Estimated by a model fitted to DFT

ScPd3(100) on HfSe3(001) by ML-estimated r²SCAN+rVV10 (remark: this method failed a lab check: work of separation) -> work per unit area to separate the interface into two free surfaces 1.9 J m-2
ScN(100) on SiC(100) (F-43m) by ML-estimated r²SCAN+rVV10 -> work per unit area to separate the interface into two free surfaces 2.5 J m-2